Machine-learning estimates, not calculations

orthorhombic Pd₇Se₄ (100) on top of orthorhombic NaMgF₃ (010) by ML-r2SCAN+rVV10 (remark: this method failed a lab check: work of separation) -> work of separation 0.48 J/m²
Cu (111) coating on TiB (210) by ML-r2SCAN+rVV10 (remark: this method has passed no lab check, and failed one on pairs that react) -> work of separation 3.39 J/m²
Pn-3m Cu2O(111) on 6H SiC(0001)A by ML-r2SCAN+rVV10 -> work of separation 2.82 J/m²
Os(0001) on Ga-ended Ti2GaC(0001) (211 MAX structure) by ML-r2SCAN+rVV10 (remark: this method has passed no lab check, and failed one on pairs that react) -> work of separation 4.18 J/m²
orthorhombic VB (111) on top of cubic GaSb (110) by ML-r2SCAN+rVV10 (remark: this method failed a lab check: work of separation) -> work of separation 1.9 J/m²
hexagonal Nb₂GaC (0001) on top of tetragonal BaHCl (001) by ML-r2SCAN+rVV10 (remark: this method failed a lab check: work of separation) -> work of separation 0.91 J/m²
Fm-3m Ag(111) on Pna21 CdP2(010) by ML-r2SCAN+rVV10 (remark: this method failed a lab check: work of separation) -> work of separation 1.03 J/m²
I4/mmm In(101) on Pnma ThS2(100) by ML-r2SCAN+rVV10 (remark: this method failed a lab check: work of separation) -> work of separation 0.48 J/m²
hexagonal C (0001) on top of monoclinic Ba₂Bi₂O₅ (10-1) by ML-r2SCAN+rVV10 (remark: this method failed a lab check: work of separation) -> work of separation 0.34 J/m²
Fm-3m NiSi2(111) on P4/nmm InBi(001) by ML-r2SCAN+rVV10 -> work of separation 0.7 J/m²
Fm-3m Cu(111) on I4/mmm VNi3(001) by ML-r2SCAN+rVV10 -> work of separation 4.04 J/m²
hexagonal Pt₂Si₃ (10-10) on top of cubic CaS (100) by ML-r2SCAN+rVV10 (remark: this method failed a lab check: work of separation) -> work of separation 0.83 J/m²
tetragonal AgLaOS (001) on top of hexagonal BeO (11-20) by ML-r2SCAN+rVV10 -> work of separation 0.62 J/m²
hexagonal Sc₅Ge₃ (0001) on top of cubic NiSi₂ (111) by ML-r2SCAN+rVV10 -> work of separation 2.77 J/m²
P63/mmc Re(0001) on I4/mcm Ni2B(101) by ML-r2SCAN+rVV10 -> work of separation 5.15 J/m²
hexagonal Ti₂AlN (0001) on top of trigonal TiS₂ (0001) by ML-r2SCAN+rVV10 (remark: this method failed a lab check: work of separation) -> work of separation 3.44 J/m²
trigonal SiO₂ (01-11) on top of trigonal Li₂ZrF₆ (10-10) by ML-r2SCAN+rVV10 -> work of separation 0.79 J/m²
cubic LaSb (100) on top of orthorhombic CdP₂ (100) by ML-r2SCAN+rVV10 (remark: this method failed a lab check: work of separation) -> work of separation 0.78 J/m²
P3221 SiO2(10-10) on Pmmm KAuO2(011) by ML-r2SCAN+rVV10 -> work of separation 1.5 J/m²
cubic VRh₃ (100) on top of rhombohedral LaCuO₃ (01-12) by ML-r2SCAN+rVV10 -> work of separation 5.72 J/m²
Sr(001) on TiSi2(010) (C49 structure) by ML-r2SCAN+rVV10 (remark: this method has passed no lab check, and failed one on pairs that react) -> work of separation 1.67 J/m²
hexagonal ThNi₂ (0001) on top of orthorhombic Bi₂O₂S (021) by ML-r2SCAN+rVV10 (remark: this method failed a lab check: work of separation) -> work of separation 3.27 J/m²
Pm-3m NdCd(110) on R-3 MgTiO3(01-12) by ML-r2SCAN+rVV10 (remark: this method failed a lab check: work of separation) -> work of separation 1.41 J/m²
Pnma Ru2Si(010) on P42/mnm GeO2(110) by ML-r2SCAN+rVV10 (remark: this method failed a lab check: work of separation) -> work of separation 1.43 J/m²
rhombohedral B (01-12) on top of rhombohedral Ga₃PO₇ (11-20) by ML-r2SCAN+rVV10 -> work of separation 3.74 J/m²
Fm-3m ScSb(100) on C2/m SrBi2O4(100) by ML-r2SCAN+rVV10 (remark: this method failed a lab check: work of separation) -> work of separation 0.57 J/m²
Os(0001) on SrHfO3(001) (orthorhombic perovskite structure) by ML-r2SCAN+rVV10 (remark: this method failed a lab check: a work of adhesion's change between two substrates) -> work of separation 1.47 J/m²
tetragonal CaZnF₄ (112) on top of hexagonal CaAgAs (10-10) by ML-r2SCAN+rVV10 -> work of separation 1.06 J/m²
orthorhombic Zr₂Se (010) on top of hexagonal Zr (10-10) by ML-r2SCAN+rVV10 -> work of separation 3.01 J/m²
hexagonal Si₃N₄ (0001) on top of cubic CdF₂ (111) by ML-r2SCAN+rVV10 -> work of separation 2.68 J/m²
cubic LaMg (100) on top of cubic Pd₃Sn (111) by ML-r2SCAN+rVV10 -> work of separation 2.69 J/m²
Cmcm FeAl6(100) on P213 CoSi(100) by ML-r2SCAN+rVV10 -> work of separation 2.69 J/m²